Estimates from a network trained on simulations for possibly hypothetical materials (not calculations).

LaHfMnCu₁₂Ni (No. 189) was studied in ML-DFT (r2SCAN), where its enthalpy of formation equals -0.08 eV per atom.
B2H8Cl3ThN (P3m1) was studied in ML-r2SCAN+rVV10, where its enthalpy of formation equals -0.89 eV per atom.
Within ML-r2SCAN+rVV10, sodium arsenide (Na₃As) (No. 29) is found to have an enthalpy of formation of -0.52 eV per atom.
KMnTe₂ (No. 119) was studied in ML-DFT (r2SCAN), where its enthalpy of formation equals -0.75 eV per atom.
TiWRe (No. 63) was studied in ML-r2SCAN+rVV10, where its enthalpy of formation equals -0.37 eV per atom.
Ca3EuBr2Cl6 (I4mm) was studied in ML-r2SCAN+rVV10, where its enthalpy of formation equals -2.67 eV per atom.
Zn(NH₃)CO₃ (No. 33) was studied in ML-r2SCAN+rVV10, where its enthalpy of formation equals -1.05 eV per atom.
Lu₅Ti₄In₂ (No. 12) was studied in ML-DFT (r2SCAN), where its enthalpy of formation equals -0.14 eV per atom.